A fitted model's guesses for known or invented materials (not simulated directly).

We ran ML-HSE06 on Hf2SnSe5 in P-1 and found that its predicted bandgap is 1.0 eV.
We ran ML-HSE06 on Zn<sub>2</sub>V<sub>3</sub>MgLiSi<sub>2</sub>O<sub>14</sub> in P-1 and found that its predicted bandgap is 2.9 eV.
We ran ML-HSE06 with spin-orbit coupling on LiSc2Zr3Pt4GePb2Sn3 in I-4m2 and found that its predicted bandgap is 0.6 eV.
When Sc<sub>6</sub>CeSeS<sub>7</sub> in R-3 is calculated with ML-HSE06, the predicted bandgap is 0.0 eV.
We ran ML-HSE06 on Ni<sub>3</sub>Fe<sub>3</sub>Ca<sub>6</sub>Ge<sub>8</sub>Sb<sub>3</sub>S<sub>14</sub> in P2<sub>1</sub>/c and found that its predicted bandgap is 0.4 eV.
We ran ML-HSE06 on In2GeSe in I-42d and found that its predicted bandgap is 0.5 eV.
We ran ML-HSE06 on KPaOBr4 in C2/m and found that its predicted bandgap is 3.6 eV.
When GaIn<sub>2</sub>Ir in I4<sub>1</sub>/amd is calculated with ML-GW (G0W0@r2SCAN), the predicted bandgap is 0.4 eV.
We ran ML-GW (G0W0@r2SCAN) on La3Ag3Sb4 in I-43d and found that its predicted bandgap is 0.8 eV.
When TiZrLi<sub>4</sub>O<sub>6</sub> in C2 is calculated with ML-DD-r2SCANH with spin-orbit coupling, the predicted bandgap is 6.1 eV.
We ran ML-PBE0 on Ti<sub>8</sub>HgGe<sub>7</sub>F<sub>48</sub> in Fm-3m and found that its predicted bandgap is 4.7 eV.
When NpNi<sub>2</sub>I<sub>2</sub>Br<sub>4</sub> in C2/m is calculated with ML-HSE06, the predicted bandgap is 2.2 eV.
When C<sub>10</sub>H<sub>8</sub>Cl<sub>2</sub>MnN<sub>2</sub> in Pban is calculated with ML-HSE06, the predicted bandgap is 3.1 eV.
When PtSrO<sub>3</sub> in Cmcm is calculated with ML-DD-RSH-CAM with spin-orbit coupling, the predicted bandgap is 3.6 eV.
We ran ML-HSE06 on Zn<sub>2</sub>MgSe<sub>3</sub> in Cmcm and found that its predicted bandgap is 2.7 eV.
When Zn<sub>3</sub>Gd<sub>3</sub>H<sub>8</sub>F<sub>4</sub> in Cmmm is calculated with ML-HSE06, the predicted bandgap is 0.0 eV.
We ran ML-HSE06 on Rb4ZnTe5 in C2/c and found that its predicted bandgap is 1.6 eV.
When NpCF in R-3m is calculated with ML-HSE06, the predicted bandgap is 0.3 eV.
When Ac2NF in R-3m is calculated with ML-HSE06, the predicted bandgap is 0.0 eV.
When V<sub>6</sub>Ac<sub>3</sub>Cs<sub>7</sub>O<sub>25</sub> in P4/mmm is calculated with ML-HSE06, the predicted bandgap is 3.9 eV.
We ran ML-G0W0 with spin-orbit coupling on Mo<sub>4</sub>Li<sub>6</sub>RbPN<sub>12</sub> in P-1 and found that its predicted bandgap is 3.0 eV.
When Y<sub>2</sub>SF<sub>4</sub> in C2/c is calculated with ML-HSE06, the predicted bandgap is 4.8 eV.
We ran ML-HSE06 on ZnAlAsTe in Pmm2 and found that its predicted bandgap is 1.8 eV.
We ran ML-DD-RSH-CAM with spin-orbit coupling on C<sub>30</sub>H<sub>28</sub>S<sub>2</sub> in P-1 and found that its predicted bandgap is 4.5 eV.
When FeSiBiP in F-43m is calculated with ML-HSE06, the predicted bandgap is 0.0 eV.
When AlCaIO<sub>6</sub> in P-31c is calculated with ML-HSE06, the predicted bandgap is 5.1 eV.
We ran ML-HSE06 on Mg23ON15H in P1 and found that its predicted bandgap is 2.4 eV.
When MoFe<sub>7</sub>Sc<sub>14</sub>S<sub>30</sub> in C2/m is calculated with ML-HSE06, the predicted bandgap is 1.1 eV.
We ran ML-GW (G0W0@r2SCAN) on Mg<sub>2</sub>BaP<sub>2</sub> in P-3m1 and found that its predicted bandgap is 2.2 eV.
When Sc<sub>7</sub>FeN<sub>8</sub> in P-1 is calculated with ML-HSE06, the predicted bandgap is 1.2 eV.
We ran ML-HSE06 on Al<sub>2</sub>CdSiP<sub>4</sub> in I-42m and found that its predicted bandgap is 2.2 eV.
We ran ML-HSE06 on NbBa<sub>2</sub>TlO<sub>6</sub> in P2<sub>1</sub>/c and found that its predicted bandgap is 3.6 eV.